Surrogate-model predictions

Within estimated HSE06, Ag on Hf's site next to interstitial vanadium (V, which isn't a vacancy) in HfO2 (Pca21) is found to have a pair binding energy (Ag_Hf (q = -3) + vanadium_i (q = -2) -> (Ag_Hf-vanadium_i) (q = -5), energy cost of separating the pair) of -0.19 eV.
Within ML-predicted HSE06, the Be_C-Ni_i pair in 4H-SiC (P63mc) is found to have a neutral binding energy of 2.63 eV.